ML-r2SCAN+rVV10 predicts that Na3TlF6 [P31c, #159] has a bulk modulus B of 49.8 GPa.